Estimated by a model fitted to DFT

Compound  Space group  System  Theory  Binding energy associated with K_Hf(-3) + Ta_Hf(-3) → K_Hf–Ta_Hf(-6) [eV]
HfZrO4  Pc  complex of K in place of one Hf atom and Ta replacing a Hf atom, an ordered alloy  surrogate HSE06  -0.86